Within ML-r2SCAN with HSE06 band edges, the zirconium dodecaboride/aluminum antimonide (001) interface (remark: this method failed a lab check) is found to have a φ_Bn of 0.86 eV.
Ta2Si on GaN(0001) was studied in ML-r2SCAN with HSE06 band edges (remark: this method failed a lab check), where its φ_Bn equals 0.42 eV.
Within ML-r2SCAN with HSE06 band edges, the ScAu/In2AsP(110) interface (remark: this method failed a lab check) is found to have a φ_Bn of -0.22 eV.
Within ML-r2SCAN with HSE06 band edges, LaPd3 on Ge(001) (remark: this method failed a lab check) is found to have a φ_Bn of 0.49 eV.